Approximate values from a learned model for materials that may not exist (not calculations).

[ML-r²SCAN+rVV10] P41212 TeO2(100) on Cmcm TaB(010) (remark: this method failed a lab check): W_sep = 4.59 J/m²
[ML-r²SCAN with HSE06 band edges] ZnGeO3 in R3c, Al on Zn's site, in the growth that favours it most (remark: further charges may be stable): formation energy with the Fermi level at midgap = -0.91 eV
[ML-r²SCAN+rVV10] bilayer of TaCl₂ (remark: this method failed a lab check): work of separation W_sep = 0.241 J/m²
[an ML model of a dielectric-dependent hybrid+SOC] KTaO3/SrHf0.5Ti0.5O3 on PbSnO3(001) (remark: this method failed a lab check): band offset VBM(first layer) − VBM(second layer) = 0.16 eV
[ML-r2SCAN meta-GGA] Y₆MgMo₅ in Cmmm, No. 65: compression modulus = 75 GPa
[ML-r2SCAN meta-GGA] amorphous Al₂O₃ with a WSi₃ metal gate (remark: a learned potential made the glass): unrelaxed W_sep = 1.31 J/m²
[ML-r²SCAN+rVV10 with HSE06 band edges] ordered CdSiAs₁.₅P₀.₅ in C2, No. 5, cadmium vacancy (V(Cd)), defect formation energy minimized over growth conditions (remark: further charges may be stable): formation energy with the Fermi level at midgap = 1.22 eV
[ML-r²SCAN+rVV10] Ti₂NiAg₂S₂F₉ in P2₁/c, No. 14: estimated band gap = 0.29 eV